Surrogate-model predictions for possibly hypothetical materials (not calculations)

When Sc3NiTa2In3 in R-3m is calculated with ML-r²SCAN, the elastic modulus c13 is 56 GPa. When silver (100) grown on zirconium diselenide (0001), fit 2 is calculated with ML-r2SCAN+rVV10, the d_min (film–substrate) is 2.70 Å. We ran ML-r2SCAN+rVV10 on Bi3ZrSe2 in C2/c and found that its optical absorption per unit volume of a small spherical particle in water between 400 and 700 nm is 13.4 μm²/μm³. When melt-quenched amorphous (ZrO2)0.699(SrO)0.226(Y2O3)0.048(Al2O3)0.027 is calculated with ML-r2SCAN+rVV10 (remark: a learned potential made the glass), the mean bond length is 2.237 Å. We ran ML-r²SCAN on SrTaTeO6 in P-6 and found that its imaginary part of the interband dielectric function at 3 eV is 1.08. We ran ML-r²SCAN on KH2C10O8Se4 in P-1 and found that its volume per atom is 15.2 Å^3/atom. We ran ML-r²SCAN on Zr6NPt2 in P-62m and found that its total solar absorptance of an opaque surface is 41.0 %. When LaHfN in Pmmn is calculated with ML-r²SCAN (remark: probably metallic, and in good metals electrons carry most of the heat), the κ_min is 0.656 W m-1 K-1. When CaRu2Pt2 in I4/mmm is calculated with ML-r²SCAN, the elastic modulus c33 is 248 GPa. We ran ML-r²SCAN on Ca2TiO2Se2 in I4/mmm (300 K) and found that its κ-weighted median phonon relaxation time is 2.78 ps. When CsHo3Te5 in Pnma is calculated with ML-r2SCAN+rVV10, the DOS-weighted average phonon frequency ωav is 93 1/cm. We ran ML-r²SCAN on Mn4P3 in C2/m and found that its reflectance at a wavelength of 450 nm is 46.0 %. We ran ML-r2SCAN with HSE06 band edges on interstitial Se in Mg3SeTe2 in Immm (in the growth that favours it most) (remark: further charges may be stable) and found that its defect formation energy ΔHD,q (q = +2, EF = EV) is 2.03 eV. When Li6Eu2ZnCu3Au in P-4m2 is calculated with ML-r²SCAN, the estimated band gap in the presence of spin-orbit coupling is 0.00 eV. We ran ML-r2SCAN+rVV10 on Mn2AgTe6 in P-31m and found that its SOC-corrected cohesive energy is 2.87 eV/atom. When Y3MnAlS7 in P6_3 (300 K) is calculated with ML-r²SCAN, the ω at 90% κph accumulation is 104 1/cm.